ML-r2SCAN+rVV10 gives C15H5AlBr2Hg4F2N2O (space group P-1) a predicted band gap of 1.35 eV.
ML-DFT (r2SCAN) gives hexagonal Al2SiB2 (space group #185) an incompressibility of 149 GPa.
ML-DFT (r2SCAN) gives orthorhombic CuAu2La2Si3 (space group #38) a formation energy of -0.72 eV atom⁻¹.
ML-hybrid DFT (HSE06) predicts that monoclinic BiTl3S3 (space group #11) has a predicted band gap of 1.08 eV.
ML-DFT (r2SCAN) gives NiSi2 on top of 6H-SiC(0001) an interface energy of 1.57 J m⁻².
ML-HSE06 with spin–orbit coupling predicts that the Cd0.1875Zn0.8125Se/Ge interface, coherently strained to (110)-oriented GaAs (remark: this method failed a lab check) has a conduction-band offset (Ge minus Zn0.8125Cd0.1875Se) of 0.06 eV.
ML-DFT (r2SCAN) predicts that the (0001) face of rhombohedral Li6Sc3Si6Mo2Pt9 (space group #166) has a γ_surf of 1.10 J m⁻².
ML-DFT (r2SCAN) predicts that rhombohedral BiInAgF6 (space group #148) has an incompressibility of 50.0 GPa.
ML-r2SCAN with HSE06 band edges gives ErPt3 on β-Ga2O3(001) (remark: this method failed a lab check; 4f levels left out) an n-type SBH of 0.31 eV.
ML-DFT (r2SCAN) predicts that the (101) face of tetragonal Zn2K4Si12P9 (space group #131) has a workfunction of 3.79 eV.
ML-DD-RSH-CAM with spin-orbit coupling gives tetragonal BaCaSnP2Os (space group #114) a predicted band gap of 0.41 eV.
ML-DFT-PBEsol predicts that the (0001) surface of Sn2Sb2Se5 (space group P-3m1) has a workfunction of 4.97 eV.
ML-DFT (r2SCAN) gives V_Pt⁰ in cubic PtTiGe (space group #216) (Pt-rich regime) a defect formation enthalpy ΔHf of 3.88 eV.
ML-DFT (r2SCAN) predicts that cubic ScPd6O8 (space group #225) has a predicted band gap of 0.00 eV.
ML-DFT (r2SCAN) gives rhombohedral Li6CaF8 (space group #148) a me* of 0.70 m_e.
ML-r2SCAN+rVV10 gives the (10-1) face of monoclinic Pu2CeK3S6 (space group #12) a γ_surf of 0.55 J m⁻².